Estimated by a model fitted to DFT

With surrogate r²SCAN+rVV10, we obtain for P63/mmc Na3P(0001) on F-43m GaSb(111)A a work of separation of 0.79 J/m².

Calculations on the TiGa<sub>3</sub>(001)/Cs(100) interface with surrogate r²SCAN+rVV10 yield a work of separation of 0.64 J/m².

Calculations on P42/nmc HfO2(001) on P4/mbm RbAlF4(001) with surrogate r²SCAN+rVV10 yield a work of separation of 0.17 J/m².

With surrogate r²SCAN+rVV10, we obtain for the DyH<sub>2</sub>(111)/Cu<sub>2</sub>SiS<sub>3</sub>(010) interface (remark: this method failed a lab check: work of separation) a work of separation of 1.46 J/m².

With surrogate r²SCAN+rVV10, we obtain for the Ta<sub>5</sub>B<sub>6</sub>(010)/BAs(110) interface (remark: this method failed a lab check: work of separation) a work of separation of 3.11 J/m².

Calculations on the Ni<sub>3</sub>Si(111)/Li<sub>2</sub>CeP<sub>2</sub>(0001) interface with surrogate r²SCAN+rVV10 (remark: this method failed a lab check: work of separation) yield a work of separation of 1.45 J/m².

Calculations on the NdHg(110)/CoSn(20-21) interface with surrogate r²SCAN+rVV10 yield a work of separation of 2.12 J/m².

With surrogate r²SCAN+rVV10, we obtain for P4/nmm Bi2OS2(001) on I4mm BaSrTi2O6(110) [perovskite (100)] a work of separation of 1.23 J/m².

With surrogate r²SCAN+rVV10, we obtain for I4/mcm Ta2B(101) on R-3m NaInS2(10-14) (remark: this method failed a lab check: work of separation) a work of separation of 2.26 J/m².

Calculations on the BaAg<sub>2</sub>(011)/Ag<sub>3</sub>Sn(100) interface with surrogate r²SCAN+rVV10 yield a work of separation of 1.3 J/m².

Calculations on YTaO<sub>4</sub>(010) (M′-fergusonite structure) with a Na(110) overlayer with surrogate r²SCAN+rVV10 (remark: this method failed a lab check: a work of adhesion's change between two substrates) yield a work of separation of 0.66 J/m².

Calculations on the NiB(010)/AlB<sub>2</sub>(10-12) interface with surrogate r²SCAN+rVV10 yield a work of separation of 3.08 J/m².